# Properties predicted by machine learning for real and hypothetical materials (not calculations)

At the ML-DFT-r2SCAN level, monoclinic ZnPbWO5(1 0 -2) in P21/c shows a surface energy of 0.41 J/m2.

According to ML-r²SCAN+rVV10 with HSE06 band edges, ML WSi2N4 in contact with In(101) (remark: this method failed a lab check) has an electron barrier of 0.76 eV.

According to ML-HSE06+D3, orthorhombic Zn2Ga2O5 in Cmcm has an electronic permittivity of 3.55.

According to ML-r²SCAN+rVV10, triclinic Ba3Ge12PbSe16 in P1 has a mean lattice thermal conductivity with one isotope of each element at 300 K by the Boltzmann equation in r2SCAN of 0.59 W/(m K).

According to ML-r²SCAN+rVV10, NdMg2(110) on SrTiO3(110) (remark: this method failed a lab check) has a work of separation of 2.03 J/m².

According to ML-DFT-r2SCAN, nickel containing dissolved oxygen at 850 kelvin has a free energy of segregation to grain boundaries of -1.27 eV.

According to ML-DFT-r2SCAN, monoclinic RbCaVO4(1 0 0) in P21/m has a surface energy of 0.31 J/m2.

According to ML-DFT-r2SCAN, trigonal MnNb6Ga3GeC in P-3m1 has a phonon-limited resistivity at 300 K of 90 μΩ cm.

According to ML-DFT-r2SCAN, Tm at infinite dilution in tetragonal bismuth (Bi) in I4/mmm has a heat of solution from its element of -1.15 eV.

At the ML-r²SCAN+rVV10 level, amorphous Sc2O3–PbO–GeO2 (53.8 mol% Sc2O3, 29.2 mol% PbO, 16.9 mol% GeO2) (remark: a learned potential made the glass) shows a density of 5.08 g/cm³.

According to ML-DFT-r2SCAN, the (101) surface of Pr3MgIn2 in P4/mmm has a work function of 3.16 eV.

According to ML-DFT-r2SCAN, triclinic Na4SnP6O18 in P1 has a shear modulus of 21.3 GPa.

According to ML-DFT-PBEsol, Hf3SnO8 in P-43m has an electronic permittivity of 5.22.

At the ML-DFT-r2SCAN level, cubic SrPtAs in P213 shows a plasma frequency of 1.90 eV.

According to ML-r²SCAN on a learned potential's paths, copper vacancy hopping in tetragonal TiCuNi2 in P42/mnm (path: the easiest) has a migration barrier of 0.89 eV.

According to ML-DFT-r2SCAN, a neutral vacancy on the oxygen sublattice (VO) in monoclinic indium disilicate (In2Si2O7) in C2/m (under oxygen-rich conditions) has a formation energy of 5.08 eV.